Machine-learning estimates, not calculations

P63/mmc Ti2GaC(0001) on Im-3m Li(100) was studied in ML-predicted r2SCAN+rVV10, where its work per unit area to separate the interface into two free surfaces equals 1.9 J/m².
Within ML-predicted r2SCAN+rVV10, a Pd₂B (010)/YPd₃ (111) junction is found to have a work per unit area to separate the interface into two free surfaces of 2.8 J/m².